amorphous P56C21N23 at 2.736 g/cm³ was studied in ML-r2SCAN+rVV10 (remark: a learned potential made the glass), where its Young modulus equals 193 GPa.
Ge₂₁.₂Ga₁₀.₆Te₁.₈Al₁.₈O₆₄.₆ glass was studied in ML-r2SCAN+rVV10 (remark: a learned potential made the glass), where its formation energy per atom (E_form) equals -1.81 eV per atom.
Within ML-r2SCAN+rVV10, the tetragonal LiCd₂BS₄(1 0 2) surface (I4̄2m, tetragonal) is found to have a VBM depth below vacuum of 6.15 eV.
Si incorporated on the vanadium sublattice (Si_V) in orthorhombic Ba₂VN₃ (Cmce, orthorhombic) was studied in ML-r2SCAN with HSE06 band edges (remark: further charges may be stable), where its charge-state transition level (0/-) referenced to the VBM equals 0.63 eV.
tetragonal ordered Cd₀.₂₅Zn₀.₇₅Se (P4̄m2, tetragonal) was studied in ML-r2SCAN+rVV10, where its effective mass of electrons equals 0.130 m_e.
the SrHfO₃/PbHfO₃ heterojunction grown on YLuO₃(001) was studied in an ML model of a dielectric-dependent hybrid with spin–orbit coupling (remark: this method failed a lab check), where its valence-band edge of SrHfO₃ above that of PbHfO₃ equals -1.21 eV.
the monoclinic As₂TeSeS(1 1 1̄) surface (Cc, monoclinic) was studied in ML-r2SCAN+rVV10, where its surface energy γ equals 0.26 J/m^2.
Within ML-r2SCAN, monoclinic InAsTe₃ (Cm, monoclinic) is found to have an intraband plasma frequency of 0.61 eV.
Within ML-r2SCAN with HSE06's shift, Zn₂₃Al₁₉Ti₂.₂O₅₅.₈ glass (remark: a learned potential made the glass; this method failed a lab check) is found to have a predicted Tauc gap of 3.68 eV.
tetragonal CuAlS₂(110) with an orthorhombic CsS(101) overlayer was studied in ML-r2SCAN+rVV10 (remark: this method failed a lab check), where its ideal work of separation (W_sep) equals 0.48 J/m^2.
Within ML-HSE06 on a learned potential's paths, O vacancy diffusion in rhombohedral La₆WO₁₂ (R3̄, rhombohedral) (ion charge: -2, path: the easiest) is found to have an activation barrier for hopping of 0.89 eV.
Within ML-r2SCAN, gallium-germanium-antimony-selenium glass (28 at.% Ga, 8 at.% Ge, 14 at.% Sb and 50 at.% Se) (remark: a learned potential made the glass) is found to have a static dielectric constant of 17.1.
hexagonal KIr₅ (P6/mmm, hexagonal) was studied in ML-r2SCAN, where its shear modulus of elasticity equals 78 GPa.
Within ML-r2SCAN+rVV10, Sc₂₇.₇Hf₈.₂La₇.₄O₃₁.₇N₂₄.₉ glass (remark: a learned potential made the glass) is found to have a Young modulus of 129 GPa.
orthorhombic Ca₄Lu₂WO₈F₄ (Cmc2₁, orthorhombic) was studied in ML-GW (G₀W₀@r2SCAN), where its predicted Eg equals 5.87 eV.
monoclinic LaNdY₂O₈ (C2/m, monoclinic) was studied in ML-HSE06 (remark: 4f levels left out), where its predicted Eg equals 5.08 eV.